Estimated by a model fitted to DFT

- Cmc21 Ge2ON2(110) on P63mc InN(10-10): ML-predicted r²SCAN+rVV10 work of interfacial separation 2.01 J/m^2
- LaTaO4(100) with a Sr2Ta2O7(010) overlayer: ML-predicted r²SCAN+rVV10 work of interfacial separation 1.66 J/m^2
- IrO2(110) with a cubic La(111) overlayer: ML-predicted r²SCAN+rVV10 work of interfacial separation 5.25 J/m^2
- LuVO4(110) with a RuAl(100) overlayer: ML-predicted r²SCAN+rVV10 (remark: this method failed a lab check: work of separation) work of interfacial separation 1.7 J/m^2
- I4/mmm Sr4P2O(001) on P-31m CdAs2O6(10-12): ML-predicted r²SCAN+rVV10 work of interfacial separation 2.27 J/m^2
- AgBr(111) with a BaZnO2(10-10) overlayer: ML-predicted r²SCAN+rVV10 work of interfacial separation 0.92 J/m^2
- Tl2O(0001) with a TiB2(0001) overlayer: ML-predicted r²SCAN+rVV10 (remark: this method failed a lab check: work of separation) work of interfacial separation 1.76 J/m^2
- Li2O(111) with a FeSe2(001) overlayer: ML-predicted r²SCAN+rVV10 work of interfacial separation 0.4 J/m^2
- P63/mmc NiAs(10-11) on Pbcn W2C(101): ML-predicted r²SCAN+rVV10 work of interfacial separation 3.65 J/m^2
- cubic ZnS(111)B with a CdBr2(0001) overlayer: ML-predicted r²SCAN+rVV10 work of interfacial separation 0.24 J/m^2
- TiO2(100) (P42/mnm) with a Ti3Al(10-10) overlayer: ML-predicted r²SCAN+rVV10 (remark: this method failed a lab check: work of separation) work of interfacial separation 3.35 J/m^2
- RuSi(100) with a K(100) overlayer: ML-predicted r²SCAN+rVV10 (remark: this method failed a lab check: work of separation) work of interfacial separation 1.22 J/m^2
- KSmS2(10-14) with a KMgH3(110) overlayer: ML-predicted r²SCAN+rVV10 work of interfacial separation 0.53 J/m^2
- As2SO6(001) with a GdNbO4(010) overlayer: ML-predicted r²SCAN+rVV10 work of interfacial separation 0.41 J/m^2
- Fd-3m MgCu2(111) on Fm-3m BaF2(110): ML-predicted r²SCAN+rVV10 (remark: this method failed a lab check: work of separation) work of interfacial separation 1.06 J/m^2
- MoO3(100) with a HoTl(110) overlayer: ML-predicted r²SCAN+rVV10 (remark: this method failed a lab check: work of separation) work of interfacial separation 3.1 J/m^2
- SrGeTeO6(11-22) with a Ni2In3(0001) overlayer: ML-predicted r²SCAN+rVV10 (remark: this method failed a lab check: work of separation) work of interfacial separation 1.56 J/m^2
- Cu2ZnSnS4(001) with a Rb2Se3(010) overlayer: ML-predicted r²SCAN+rVV10 work of interfacial separation 0.82 J/m^2
- tetragonal ZrO2(001) with a VRh3(100) overlayer: ML-predicted r²SCAN+rVV10 (remark: this method failed a lab check: work of separation) work of interfacial separation 2.69 J/m^2
- ZnSb(010) with a Be(0001) overlayer: ML-predicted r²SCAN+rVV10 (remark: this method failed a lab check: work of separation) work of interfacial separation 1.39 J/m^2
- AlInAs2(100) [zincblende (110)] with a Mg2Sn(110) overlayer: ML-predicted r²SCAN+rVV10 work of interfacial separation 0.87 J/m^2
- Li2S(110) with a CuTe(001) overlayer: ML-predicted r²SCAN+rVV10 (remark: this method failed a lab check: work of separation) work of interfacial separation 0.27 J/m^2
- BiSe2(100) with a SrNbO3(010) overlayer: ML-predicted r²SCAN+rVV10 (remark: this method failed a lab check: work of separation) work of interfacial separation 1.85 J/m^2
- I4/mmm TaNi2(110) on Pnma ZrPtGe(001): ML-predicted r²SCAN+rVV10 work of interfacial separation 4.04 J/m^2